Predictions of a model fitted to DFT for known or invented materials:

With ML-DFT (r2SCAN), we obtain for SrLa2Zn (P4/mmm) a predicted band gap of 0.00 eV.

With ML-DFT (r2SCAN), we obtain for Ba3Zn2O5 (C2/m) a predicted band gap of 2.48 eV.

Calculations on ZnSiP2 (Pna21) with ML-DFT (r2SCAN) yield a predicted band gap of 1.74 eV.

With ML-r²SCAN+rVV10, we obtain for ordered Sn0.5Si0.5Sb (R3m) a predicted band gap of 0.00 eV.

With ML-DFT (r2SCAN), we obtain for Yb8Al5Ge8Pd11 (Pmm2) a predicted band gap of 0.00 eV.

Calculations on Cd2SO4 (Fd-3m) with ML-DFT (r2SCAN) yield a predicted band gap of 2.29 eV.

With ML-DFT (r2SCAN), we obtain for Mn3MoPt6 (P21/m) a predicted band gap of 0.00 eV.

Calculations on La9Be5Ir4Pd (P6/mmm) with ML-DFT (r2SCAN) yield a predicted band gap of 0.00 eV.

With ML-DFT (r2SCAN), we obtain for ZnAl2Zr6N9 (R3m) a predicted band gap of 0.00 eV.

With ML-DFT (r2SCAN), we obtain for Ni14CuSi (Amm2) a predicted band gap of 0.00 eV.

With ML-r²SCAN+rVV10, we obtain for NaY2AgS4 (Imma) a predicted band gap of 1.93 eV.

Calculations on CePuPBr2 (P3m1) with ML-r²SCAN+rVV10 yield a predicted band gap of 0.00 eV.